# Properties predicted by machine learning

We ran ML-r2SCAN+rVV10 with HSE06 band edges on the hexagonal NiSb(10-10)/tetragonal GeO2(100) contact (remark: this method failed a lab check) and found that its n-type barrier height is -0.01 eV.
We ran ML-HSE06+D3 on a neutral Se vacancy in MgGeSe3 (R-3) (Se-rich) and found that its defect formation enthalpy ΔHf is 1.57 eV.
When substitutional F on the O site in Au2O(SeO3)2 (No. 32) is calculated with ML-r2SCAN+rVV10 with HSE06 band edges (remark: further charges may be stable), the (0/-) charge transition level above the VBM is 2.36 eV.
We ran ML-HSEsol on Li5Pb2MnBr16 (Cm) and found that its formation enthalpy is -1.10 eV per atom.